Estimated by a model fitted to DFT

When interstitial In diffusion in 4H-SiC (3+ charge state) is calculated with estimated DFT-r2SCAN, the migration barrier is 2.24 eV.